Estimates for ideal, clean interfaces

Q: What does ML-r²SCAN+rVV10 give for monoclinic HgCdO$_{2}$(11$\bar{1}$) on monoclinic MgV$_{2}$O$_{6}$(001)?
A: The work of separation is 0.88 J/m².

Q: What does ML-r²SCAN+rVV10 give for tetragonal Mo$_{3}$B$_{2}$(201) on cubic LiCl(100) (remark: this method failed a lab check: work of separation)?
A: The work of separation is 0.58 J/m².

Q: What does ML-r²SCAN+rVV10 give for 1T-PtTe$_{2}$(0001) on tetragonal BaHI(001) (remark: this method failed a lab check: work of separation)?
A: The work of separation is 0.2 J/m².

Q: What does ML-r²SCAN+rVV10 give for cubic Cu$_{3}$TaSe$_{4}$(100) on tetragonal ZnGa$_{2}$Se$_{4}$(100)?
A: The work of separation is 0.37 J/m².